| formula | space group | theory | result |
|---|---|---|---|
| trigonal Y8AlCrTeC5 | P-3m1 | ML-r²SCAN | 400–700 nm absorption cross section per volume of a sphere in water in the small-particle limit 19.4 μm²/μm³ |
| monoclinic bismuth tribromide | C2/m | ML-r2SCAN+rVV10 and r2SCAN | binding energy E_pol of a hole polaron 92 meV |